Estimated by a model fitted to DFT

surrogate r2SCAN+rVV10 predicts that hexagonal NbAu2 (10-10) grown on antifluorite K2S (111) (remark: this method failed a lab check: work of separation) has a work of separation of 1.3 J m-2.